amorphous Te₀.₈₄S₀.₁₆ | ML-r²SCAN+rVV10 (remark: a learned potential made the glass) | formation energy: 0.13 eV/atom
Mn2Fe3B2 (C2/c), (11-1) surface | ML-r²SCAN | work function: 4.08 eV
In₈MgGa (P4/nmm) | ML-r²SCAN | modulus of elasticity in shear: 6.4 GPa
MoMn₂Al₄(150) surface (Immm) | ML-r²SCAN | work function: 4.34 eV
Ta₃Mg on top of amorphous HfO₂ | ML-r²SCAN (remark: a learned potential made the glass; this method failed a lab check) | gate electrode EWF: 3.37 eV
Ca(111) on TiB(101) (FeB structure) | ML-r²SCAN+rVV10 (remark: this method failed a lab check) | work of interfacial separation per unit area: 2.19 J/m²
Ga₀.₈₇₅Al₀.₁₂₅Sb/GaP heterostructure, strained to InAs (001) | ML-HSE06 + SOC (remark: this method failed a lab check) | valence-band offset (Al₀.₁₂₅Ga₀.₈₇₅Sb minus GaP): 0.41 eV
Si(OH₃)₂F₄·2NH₃ (Cmce) | ML-r²SCAN+rVV10 | formation energy per atom: -1.28 eV/atom
TaB₂(0001) contact to SbI₃(0001) | ML-r²SCAN+rVV10 with HSE06 band edges (remark: this method failed a lab check) | n-type Schottky barrier height: 0.70 eV
Zr₃TlS(210) surface (Pm3̄m) | ML-r²SCAN | work function: 3.70 eV
NiGe(001) deposited on GdGaO₃(100) | ML-r²SCAN+rVV10 (remark: this method failed a lab check) | interface separation energy: 1.38 J/m²
GeAs₂O₇ (C2/c), Oᵢ defect, in the growth that favours it most | ML-r²SCAN with HSE06 band edges (remark: further charges may be stable) | formation energy with the Fermi level at midgap: 3.56 eV
Ba₂CdGe₂O₇(001) surface (P4̄2₁m) | ML-r²SCAN | surface energy γ: 0.87 J/m²
Al₂MoVO₆ (P1̄) | ML-r²SCAN+U | predicted band gap: 1.40 eV
Ba2Ni2US5 (C2/m) | ML-r²SCAN | predicted band gap: 0.08 eV
Cs₂PtCl₆(111) deposited on Ge₂Sb₂Te₅(0001) | ML-r²SCAN+rVV10 (remark: this method failed a lab check) | interface separation energy: 0.22 J/m²
molybdenum containing dissolved thallium at 550 kelvin | ML-r²SCAN | grain boundary segregation free energy: -1.37 eV
Ti (P6₃/mmc), Fe at infinite dilution | ML-r²SCAN | solution enthalpy referenced to the pure solute element: 0.63 eV
Cu₂₄Ti₄Mo₃ReSe₃₂ (I4̄2m) | ML-r²SCAN | bulk modulus B0: 40.6 GPa
Ca₃NiCo₂ (Pnma) | ML-GGA-PBEsol | modulus of elasticity in shear: 20.3 GPa
Nb₂Mo₂C₃ (I4/mmm) | ML-r²SCAN | ωp: 5.09 eV
Pd₂O₃(112̄3) surface (R3̄c) | ML-RPBE | E_ads(N) from RPBE: 1.50 eV
TiFe₆Si₅ (Immm) | ML-r²SCAN | bulk modulus B0: 266 GPa
SrMoO₄(001) on a Ca₃AsN(001) substrate, fit 2 | ML-r²SCAN+rVV10 with HSE06 band edges | valence-band offset (SrMoO₄ minus Ca₃AsN): -4.85 eV